Estimates for ideal, clean interfaces

surrogate r²SCAN+rVV10 predicts that Pm-3n V3Sn(100) on I4/mmm Sr4As2O(001) (remark: this method failed a lab check: work of separation) has a W_sep of 1.92 J m⁻².
surrogate r²SCAN+rVV10 gives R-3m Y2C(0001) on Pnma NiSi(111) a W_sep of 3.34 J m⁻².